ML-r2SCAN predicts that Sc11In6Si3Ni3 (P-4m2) has a room-temperature resistivity of 95 μΩ-cm. ML-r2SCAN gives the Y4Fe19Co15 (10-10) surface (P-3m1) a vacuum work function of 3.85 eV. ML-r²SCAN+rVV10 with HSE06 band edges gives Zn(0001) on SrO(001) (rock salt structure) an E_c − E_F at the interface of 2.18 eV. ML-r2SCAN gives the a-Al2O3/crystalline IrC interface, with 4.5 O/nm² at the interface (remark: a learned potential made the glass) a rigid work of separation of 2.26 J m⁻². ML-r²SCAN+rVV10 gives the Na2InGaSn4 (101) surface (P2_12_12_1) a specific surface energy of 0.68 J m⁻². ML-r²SCAN+U, with HSE06's ε∞ gives AgVO(AsO4) (P21/c) a low-frequency dielectric constant of 13.4. ML-r2SCAN predicts that Y4RuAu (C2/c) has an estimated electronic band gap of 0.00 eV. ML-r²SCAN+rVV10 with HSE06 band edges predicts that Mo(110)/1L-SnS (remark: this method failed a lab check) has an E_c − E_F at the interface of 0.88 eV. ML-r2SCAN gives Al17O21N3 (P1) a low-frequency dielectric constant of 9.0. ML-r²SCAN+rVV10 with HSE06 band edges predicts that a SnS(100)/LiC(101) junction has a hole barrier from SnS into LiC of 2.16 eV. ML-HSE06+D3 predicts that InHgO2F (Cm) has a heat of formation of -1.35 eV/atom. ML-r²SCAN+rVV10 gives the (001) surface of La3Y7Cu15Pd20 (Immm) a specific surface energy of 1.57 J m⁻².